Li3PRe6S9Se7 (space group P3m1) was studied in ML-r²SCAN, where its static dielectric constant equals 10.3.

Within ML-r²SCAN, NaY(SeO3)2 (space group Pna21) is found to have a static dielectric constant of 8.2.